Output of a DFT surrogate for possibly hypothetical materials (not simulated directly)

When the (010) surface of InAlS3 (space group Cmc21) is calculated with ML-RPBE, the adsorption energy of OH by RPBE is 1.79 eV.